Learned estimates of DFT results for known or invented materials (not calculations):

formula & space group & theory & interband ε2 (2 eV) \\
\hline
ScPt$_2$Au & P4/mmm, no. 123 & ML-DFT (r2SCAN) & 43 \\
Y$_2$TiSi$_3$ & Imm2, no. 44 & ML-DFT (r2SCAN) & 17 \\
Sc$_4$PdInGa$_2$ & R$\bar{3}$m, no. 166 & ML-DFT (r2SCAN) & 16 \\
Hf$_3$V & Imm2, no. 44 & ML-DFT (r2SCAN) & 23 \\